Wherever a method is named below, the value is a machine-learned estimate of what it would give, not a calculation or measurement. Some random noise has been added.

Checked the ML-estimated r2SCAN dopant segregation energy (best interface site relative to the semiconductor interior, negative if the interface is preferred) for Sb occupying one Si site at the interface between Li and Si(111) (remark: an idealized interface) and got about -2.0 eV.
Q: What is the ML-estimated r2SCAN segregation energy for a single Pd interstitial at the junction of Ti and Si(001) (remark: an idealized interface)? A: about -2.0 eV.
At the ML-estimated r2SCAN level, the segregation energy (best interface site versus semiconductor bulk, negative values favour pile-up) for substitutional C sitting between the ErSi film and the SiGe(001) surface (remark: an idealized interface) is about -1.5 eV.
The entry for an interstitial C atom at the interface that Si(111) forms with Ta2Ni (remark: an idealized interface) records the ML-estimated r2SCAN bulk-to-interface segregation energy as about -1.74 eV.
If ML-estimated r2SCAN is used for Sb occupying one Ge site at the interface of Ge(111) with an overlayer of Mo3Ge (remark: an idealized interface), the resulting segregation energy (minimum dopant energy over interface sites minus its energy within the semiconductor) is -1.2 eV.
Checked the ML-estimated r2SCAN solute segregation energy (energy with the dopant at its preferred interface site less that with it in the semiconductor) for the Al_Si substitutional defect where ScB12 meets Si(001) (remark: an idealized interface) and got -1.28 eV.
The ML-estimated r2SCAN interfacial segregation energy (energy at the preferred interface site, taking the semiconductor interior as zero) for Sb on the Ge sublattice located at the Ge(110)/YIn boundary (remark: an idealized interface) is -1.06 eV.
The value we adopt for the ML-estimated r2SCAN bulk-to-interface segregation energy of an interstitial Al atom placed at the Sc3Si5-on-SiGe(110) interface (remark: an idealized interface) is -2.4 eV.
For Mg on a host lattice site at the buried interface of HfGe-covered Si(110) (remark: an idealized interface), ML-estimated r2SCAN gives the interface segregation energy (lowest-energy interface site minus semiconductor bulk site) as about -3.59 eV.
For the best-site segregation energy (interface minus semiconductor interior) of substitutional Mg at the interface that Si(001) forms with MoN (remark: an idealized interface), ML-estimated r2SCAN yields -3.0 eV.
The ML-estimated r2SCAN number for the interfacial segregation energy of Pt2Ge (Fe2P type) on Si(001) with an extra N atom between lattice sites at the interface (remark: an idealized interface) is about -2.2 eV.
This section concerns the ZrSi/Ge(001) heterointerface hosting the Sc interstitial (remark: an idealized interface), whose interface segregation energy (lowest-energy interface site minus semiconductor bulk site) in ML-estimated r2SCAN is -2.45 eV.
Here the interface segregation energy for a single Hf interstitial at the interface of Si(111) with an overlayer of Al (fcc) (remark: an idealized interface) is given by ML-estimated r2SCAN as -3.3 eV.
